# Approximate values from a learned model for real and hypothetical materials

With ML-HSE06 + spin-orbit coupling, we obtain for In0.0625Ga0.9375As0.75Sb0.25/Hg0.125Zn0.875S0.4375Te0.5625 on GaSb(110) (remark: this method failed a lab check) a conduction band offset ΔEc (positive if lower in the first layer) of 0.6 eV.
With ML-r2SCAN meta-GGA, we obtain for Cr in Mo at 400 K a grain boundary segregation free energy of -0.5 eV.
Calculations on ZnBe₄O₅(110) surface (#82) (from the bulk band edges) with ML-r2SCAN meta-GGA yield an E_vac − E_VBM of 6.9 eV.
Calculations on copper dissolved at low concentration in Zr (#194) with ML-r2SCAN meta-GGA yield an enthalpy of solution from the pure element of 0.6 eV.
With ML-r2SCAN meta-GGA, we obtain for amorphous Ge71Hf24B5 oxynitride with 43% N (remark: a learned potential made the glass) a static relative permittivity εr of 12.
With an ML model of a learned potential, we obtain for a-Sc₀.₅₃Si₀.₃₃Al₀.₁₄O₁.₆₆ a density of 3.2 g/cc.
With ML-r2SCAN meta-GGA, we obtain for the Pt–Ga exchange defect in Zr₂Pt₃Ga₂ (#55) (charge: 0) an antisite pair formation energy (nearby sites) of 1.4 eV.
With ML-r2SCAN meta-GGA, we obtain for ScYPo₃(103̄) surface (#11) an E_vac − E_VBM of 5.1 eV.
With ML-HSE06 on a learned potential's paths, we obtain for Cs migration by the vacancy mechanism in Cs2Ru(TaO)Cl5·2H2O (P21/c) (charge: 1, path: the easiest) an activation barrier for hopping of 0.5 eV.
Calculations on EuCuSn₂ (#63) with ML-DFT (PBEsol) yield an electron-phonon resistivity at 300 K of 33 uOhm cm.
With ML-r2SCAN with HSE06 band edges, we obtain for a Li-for-Mg substitution (Li(Mg)) in MgAl₂O₄ (#227) (under the most favorable growth conditions for the defect) (remark: further charges may be stable) a formation energy with the Fermi level at midgap of -0.1 eV.
With ML-r2SCAN meta-GGA, we obtain for a neutral Ru vacancy (V(Ru)) in MgRu₂ (#15) (Ru-rich) a defect formation energy of 1.6 eV.